Values estimated by a neural network for materials that may not exist (not simulated directly)

When the diamond-type carbon(110)/platinum(001) interface is calculated with ML-r2SCAN+rVV10 (remark: this method failed a lab check), the reversible work per unit area to separate the interface into two free surfaces is 4.66 J/m².
We ran ML-r2SCAN+rVV10 on C12H21NO2 (space group P-1) and found that its formation energy is -0.24 eV atom⁻¹.